Surrogate-model predictions

LaH2(110) deposited on ZnCN2(110) by estimated r2SCAN+rVV10 (remark: this method failed a lab check: work of separation) -> interface separation energy 1.2 J m-2
Pmmn Ag3Sn(100) on Fm-3m Pb(111) by estimated r2SCAN+rVV10 -> interface separation energy 1.3 J m-2
VP(10-10) deposited on RuB2(100) by estimated r2SCAN+rVV10 -> interface separation energy 2.73 J m-2
WN(0001) deposited on LuN(100) by estimated r2SCAN+rVV10 (remark: this method failed a lab check: work of separation) -> interface separation energy 3.64 J m-2
HoHg(100) deposited on BaNb4O6(100) by estimated r2SCAN+rVV10 -> interface separation energy 2.91 J m-2
CuZn(110) in contact with Si-terminated X1 oxyorthosilicate-type La2SiO5(010) by estimated r2SCAN+rVV10 (remark: this method failed a lab check: a work of adhesion's change between two substrates) -> work of interfacial separation per unit area 0.75 J m-2
Rh(100) deposited on NbIr(110) by estimated r2SCAN+rVV10 -> interface separation energy 5.66 J m-2
ZrMo2(111) deposited on ScGe(010) by estimated r2SCAN+rVV10 -> interface separation energy 3.45 J m-2
AlGaN2(100) [wurtzite (11-20)] deposited on BiTaO4(010) by estimated r2SCAN+rVV10 -> interface separation energy 1.79 J m-2
Fe4N(111) deposited on Sr2TiO4(001) by estimated r2SCAN+rVV10 (remark: this method failed a lab check: work of separation) -> interface separation energy 1.42 J m-2
ZrMo2(110) deposited on ZrRh3(100) by estimated r2SCAN+rVV10 -> interface separation energy 5.26 J m-2
BiFeO3(11-20) deposited on cubic Pr2O3(110) by estimated r2SCAN+rVV10 -> interface separation energy 1.84 J m-2
β-MoTe2(001) deposited on NbC(100) by estimated r2SCAN+rVV10 -> interface separation energy 0.85 J m-2
Al(001) on Sn-ended Ti2SnC(0001) (211 MAX structure) by estimated r2SCAN+rVV10 (remark: this method has passed no lab check, and failed one on pairs that react) -> work of interfacial separation per unit area 1.81 J m-2
ZrSe2(0001) deposited on LuNbO4(110) by estimated r2SCAN+rVV10 -> interface separation energy 0.46 J m-2
P21/c Pb2O3(10-1) on Fm-3m NiO(100) by estimated r2SCAN+rVV10 -> interface separation energy 1.12 J m-2
ScPt(110) deposited on NaI(110) by estimated r2SCAN+rVV10 (remark: this method failed a lab check: work of separation) -> interface separation energy 0.62 J m-2
PaN(111) deposited on Ti2C(111) by estimated r2SCAN+rVV10 -> interface separation energy 4.36 J m-2
B(01-12) deposited on rhombohedral InSe(0001) by estimated r2SCAN+rVV10 -> interface separation energy 1.81 J m-2
NiAl(110) in contact with anti-CdI2-type Ta2C(0001) by estimated r2SCAN+rVV10 (remark: this method has passed no lab check, and failed one on pairs that react) -> work of interfacial separation per unit area 4.5 J m-2
NiSi(001) deposited on RbNdS2(10-11) by estimated r2SCAN+rVV10 (remark: this method failed a lab check: work of separation) -> interface separation energy 0.85 J m-2
Sr2Nb5O9(001) deposited on CaMg2N2(0001) by estimated r2SCAN+rVV10 (remark: this method failed a lab check: work of separation) -> interface separation energy 1.65 J m-2
Ti(10-10) deposited on LaSn3(110) by estimated r2SCAN+rVV10 -> interface separation energy 3.25 J m-2
Ru(10-10) deposited on PdHg(110) by estimated r2SCAN+rVV10 -> interface separation energy 3.04 J m-2
P4/nmm CuMnAs(100) on P-3m1 Ag2BaS2(0001) by estimated r2SCAN+rVV10 (remark: this method failed a lab check: work of separation) -> interface separation energy 1.22 J m-2
La(001) in contact with rhombohedral perovskite-type LaAlO3(10−10) by estimated r2SCAN+rVV10 (remark: this method failed a lab check: a work of adhesion's change between two substrates) -> work of interfacial separation per unit area 1.31 J m-2
Fd-3m LaNi2(111) on P-3m1 La2O3(0001) by estimated r2SCAN+rVV10 (remark: this method failed a lab check: work of separation) -> interface separation energy 1.29 J m-2
CuAu(101) on N-ended Ti3AlN(111) (antiperovskite structure) by estimated r2SCAN+rVV10 (remark: this method has passed no lab check, and failed one on pairs that react) -> work of interfacial separation per unit area 2.44 J m-2
β-Co(111) deposited on ThGe(100) by estimated r2SCAN+rVV10 -> interface separation energy 3.1 J m-2
Mo3B2(201) deposited on rhombohedral CuAlO2(01-12) by estimated r2SCAN+rVV10 (remark: this method failed a lab check: work of separation) -> interface separation energy 1.55 J m-2
PtCoO2(0001) deposited on Ti2AlC(0001) by estimated r2SCAN+rVV10 -> interface separation energy 7.48 J m-2
CuAu(101) on TiN(001) (rock salt structure) by estimated r2SCAN+rVV10 (remark: this method has passed no lab check, and failed one on pairs that react) -> work of interfacial separation per unit area 1.63 J m-2